Calculated results with some random noise added

Task: estimate the approximate HSE06 result for vacancy-mediated Ti diffusion in HfO2 [Pca21] (polar orthorhombic, on Hf's site, paired with a vacancy of Hf, charge -4).
Answer: migration energy (along [0 0 1]) 3.36 eV